Within ML-r2SCAN+rVV10 with HSE06 band edges, Pt(111) on InTaO4(−111) (wolframite structure) is found to have a Schottky barrier height for electrons of 2.6 eV.
Within ML-r2SCAN+rVV10, bilayer LuSe3 (remark: this method failed a lab check) is found to have a reversible work of separation per unit interface area of 0.39 J/m².
a mullite-type Bi2Ga4O9(111) slab (from the bulk band edges) was studied in ML-r²SCAN, where its IP equals 6.2 eV.
Within ML-r²SCAN, AuO14P2PaScSi2 (Fdd2, #43) is found to have an electron effective mass of 14 m0.
ML SnO supported on Rh(111) was studied in ML-r2SCAN+rVV10, where its work of separation without relaxation equals 2.3 J/m².
Within ML-r²SCAN, B2GaO6Y (R-3, #148) (remark: without LO-TO splitting) is found to have a highest phonon wavenumber at q = 0 (without LO–TO splitting) of 1244 cm⁻¹.
Within ML-r2SCAN+rVV10, Te3Zn2 (R-3, #148) is found to have an E_form of -0.3 eV atom⁻¹.
amorphous titanium zirconium zinc oxynitride (Zr/(Ti+Zr+Zn) = 0.27, Zn/(Ti+Zr+Zn) = 0.09, N/(N+O) = 0.5) was studied in ML-r2SCAN+rVV10 (remark: a learned potential made the glass), where its density (d) equals 4.7 g cm⁻³.
a-Sn0.79Ge0.09In0.06Zn0.06O1.91 was studied in ML-r2SCAN+rVV10 (remark: a learned potential made the glass), where its Young's modulus (Y) equals 121 GPa.
CuLiS3Sn (Cc, #9) was studied in ML-GW (G0W0@r2SCAN), where its predicted band gap equals 1.0 eV.
a BaGeSn(10-13) slab (P63/mmc, #194) was studied in ML-r²SCAN, where its surface energy equals 0.5 J/m².
a ScCu2Ga/N-terminated diamond(001) Schottky contact was studied in ML-r2SCAN with HSE06 band edges (remark: this method failed a lab check), where its Schottky barrier height for electrons equals 3.5 eV.
Within ML-HSE06+SOC, the In0.375Al0.1875Ga0.4375As/Al0.8125In0.1875P heterojunction on a (001) Hg0.1875Mg0.8125Se substrate (remark: this method failed a lab check) is found to have a conduction band discontinuity ΔE_c (positive if higher in In0.1875Al0.8125P) of 0.2 eV.
an As10Ce5Co6Sn4(10-3) slab (P-1, #2) was studied in ML-RPBE, where its energy of hydrogen adsorption with the revised Perdew–Burke–Ernzerhof (RPBE) functional equals -0.3 eV.
P42/mnm ZnF2(110)/P-3m1 SnS2(0001) was studied in ML-r2SCAN+rVV10 with HSE06 band edges, where its valence band discontinuity ΔE_v (positive if higher in ZnF2) equals -3.1 eV.
Ir2LaTa (P4/mmm, #123) was studied in ML-r²SCAN, where its predicted band gap equals 0.0 eV.
A neutral selenium vacancy (V_{Se}) in AgBa2InS2Se2 (Cm, #8) (Se-rich chemical potentials) was studied in ML-r2SCAN+rVV10, where its E_f equals 2.0 eV.
Within ML-r2SCAN+U, B4Co3Mn5O16 (P1, #1) is found to have an electron effective mass of 4 m0.
Within ML-r²SCAN, Y2ScP2 (I422) is found to have an incompressibility of 84 GPa.
Within ML-r²SCAN, Bi5Fe5Ru5Si4Ta2Zr2 (I-4m2, #119) is found to have an incompressibility of 135 GPa.
Within ML-r²SCAN, an amorphous SiO2/HfO2 gate stack with 50% C–50% Th oxide dipole layer (remark: a learned potential made the glass; this method failed a lab check; the HfO2 is largely crystalline) is found to have a V_th shift of -0.49 V.
Cu3CoRh2O6 (P-3m1) was studied in ML-r2SCAN+U, where its shear modulus of elasticity equals 56 GPa.
La3Pt2Pd2Ge4 (Immm) was studied in ML-r²SCAN, where its plasma energy equals 3.3 eV.
Within ML-r²SCAN, a La3Se4/AlN(0001) Schottky contact is found to have a specific interface energy γ_i of 1.9 J/m².